SiO2 (C2/c), interstitial Cu; an ML model of the study of a defect (r²SCAN, against HSE06's band edges) (remark: further charges may be stable); E_f(defect) at EF = (EV + EC)/2 for the most favorable chemical potentials 2.52 eV
HgGa2Te3S (P1); ML-r²SCAN+rVV10; mh 0.50 m0
CuZn3Al2 (P-3m1); ML-r²SCAN+rVV10; E_f -0.01 eV atom⁻¹
amorphous Ga–Pt–Co–B (39 at.% Ga, 31 at.% Pt, 26 at.% Co and 4 at.% B); ML-DFT-r2SCAN (remark: a learned potential made the glass; the modulus is about 15% above a fully relaxed glass's); elastic modulus (E) 105 GPa